Estimated by a model fitted to DFT

ML-HSE06 run on wurtzite GaN, Cd_Ga-Mn_i pair finished: fixed-charge binding energy for Cd_Ga(-1) + Mn_i(+2) → Cd_Ga–Mn_i(+1) = 1.48 eV
ML-estimated HSE06 run on crystalline InGaZnO4, with Ga and Zn ordered in rows, P on In's site next to interstitial Mn finished: binding energy (positive if they attract) (P_In(+2) + Mn_i(+2) → P_In–Mn_i(+4)) = -0.58 eV
ML-HSE06 run on wurtzite AlN (P63mc), nearest-neighbour configuration of Mn occupying one Al site and one H atom in an interstitial position (remark: shallow levels aren't counted) finished: depth of the 0/-2 level below the CBM = 1.52 eV
ML-estimated HSE06 run on 3C-SiC (F-43m), B on C's site next to interstitial F (remark: shallow levels aren't counted) finished: position of the 0/-1 level above the VBM = 1.94 eV
ML-HSE06 run on zircon-type HfSiO4, interstitial vanadium atom next to a Na-on-Si substitution (remark: shallow levels aren't counted) finished: trap level E_t − E_v (+3/+2) = 0.16 eV
ML-estimated HSE06 run on diamond cubic Si (Fd-3m), substitutional P on the Si sublattice paired with interstitial Cr finished: binding energy (positive if they attract) (P_Si(+1) + Cr_i(+1) → P_Si–Cr_i(+2)) = -0.44 eV
ML-predicted HSE06 run on alpha-Al2O3 (R-3c), B on Al's site next to S on O's site finished: binding energy of the +4 complex = 2.63 eV
ML-HSE06 run on bixbyite In2O3, Sr occupying one In site next to substitutional Mo on the In site finished: neutral complex dissociation energy = 2.66 eV